Rough figures, taken from calculations and perturbed at random.

What does approximate HSE06 hybrid DFT give for the binding energy (positive if they attract) (between neutral defects) of the (Si_B–Si_B) defect complex in cubic BN? 2.46 eV.
For reference, the approximate r2SCAN meta-GGA lowest energy found relative to the nearest pair (charge -1, 3.73 Å apart) for the (C_N–Al_Ga) defect complex in wurtzite GaN (P63mc) is about -0.29 eV.
In the approximate r2SCAN meta-GGA description of the (V_S–Re_Mo) defect complex in 2H-MoS2 (P63/mmc), the lowest energy found relative to the nearest pair (charge +1, 3.98 Å apart) is about 0.0 eV.
Entry for the interface between Ga(010) and wurtzite-structured GaN(11−20): approximate r2SCAN+rVV10 with HSE06 band edges electron barrier = 1.1 eV.
The short answer is that the approximate r2SCAN meta-GGA lowest energy found relative to the nearest pair (charge 0, 2.52 Å apart) for the (Sn_C–Ge_C) defect complex in cubic diamond (C) (remark: Ge_C–Sn_C(0) may not be converged) is about -3.60 eV.
For the Si-site B impurity in the amorphous overlayer of Ti0.33(Si,Ge)0.67/Si0.5Ge0.5 contact sample #4 (site #7, neighbors Ti ×4, Ge ×2, Si ×2), approximate r2SCAN (VASP, relaxed, k points: 4) gives the segregation energy from the bulk as -0.35 eV.
For Lu on Hf's site next to S on O's site in monoclinic HfO2 (P21/c) (remark: Lu_Hf–S_O(+7) may not be converged; the host may rearrange around Lu_Hf–S_O(+5); Lu_Hf–S_O(+5) may not be converged; a level of Lu_Hf–S_O may be missing), the transition level above valence band (+7/+5) at the approximate HSE06 hybrid DFT level of theory is about 0.5 eV.
The approximate r2SCAN meta-GGA shift of the band offsets (Si0.75Ge0.25 less Si) for N in place of Ge or Si at the interface of Si0.75Ge0.25 on Si(001) (0.84×10¹⁴ per cm²) (remark: another sort of site lies lower; the alloy is an ordered stand-in; a nearly equal site gives another shift) is about 0.01 eV.
